1. CuAl2O4 [No. 64]: ML-PBEsol+U high-frequency dielectric constant ε_∞ 4.22
2. non-crystalline Pb60Se40 (at.%): ML-r2SCAN+rVV10 (remark: a learned potential made the glass) ρ 7.65 g/cc